Estimates, from a fitted model

# ML-estimated highest Γ-point phonon frequency [meV]; ML-estimated shear modulus [gigapascals]; ML-estimated bulk modulus [GPa]; ML-estimated Debye temperature Θ_D [kelvins]; ML-estimated thermal conductivity [W/(m K)]
hexagonal SeAgC2 (P-6m2, #187): 215, 11, 27.3, 180, 2.42
EuCoO3: 78.1, 90, 177, 440, 5.9
CsAgAl2: 40.2, 15, 27.8, 180, 14.4
CdHg2S3: 39.0, 17, 56, 180, 1.25
K2NaMn(HfN)6: 75.7, 78, 131, 340, 9.5
Re3Sb: 25.5, 100, 238, 280, 15.6
La2Ta3N7: 104, 110, 200, 440, 3.65
Rb2OsB2: 107, 14, 26.7, 180, 12.3